Surrogate-model predictions (not first-principles results).

Calculations on a (021) slab of orthorhombic HfCo₂O (space group Cmmm, no. 65) with ML-r2SCAN+rVV10 yield a vacuum work function of 4.18 eV. With ML-r2SCAN meta-GGA, we obtain for Ca2Pd2Au (space group Immm) a room-temperature resistivity of 8.9 μΩ cm. With ML-r2SCAN meta-GGA, we obtain for triclinic Na₄MgAlAs₃ (space group P1̄, no. 2) a valence-band hole effective mass of 1.47 mₑ. Calculations on amorphous Si70Ca30 oxynitride with 52% N with ML-r2SCAN meta-GGA (remark: a learned potential made the glass) yield a static dielectric constant ε_0 of 9.5. Calculations on a neutral N vacancy in La3Ni2Si2N3 (space group I4/mmm) (N-rich) with ML-DFT (PBEsol) yield an E_f of 2.50 eV. Calculations on O migration by the vacancy mechanism in ScAlGeO5 (space group Pbam) (charge: -2, path: the easiest) with ML-HSE06 on a learned potential's paths yield a migration energy of 0.85 eV. With ML-r2SCAN with HSE06's shift, we obtain for amorphous Ga–Te–Se (10 at.% Ga, 38 at.% Te and 52 at.% Se) (remark: a learned potential made the glass; this method failed a lab check) an estimated optical band gap E_g from the Tauc plot of 0.78 eV. Calculations on triclinic Ca(PF₆)F (space group P1̄, no. 2) with ML-r2SCAN+rVV10 yield a valence-band hole effective mass of 9.8 mₑ.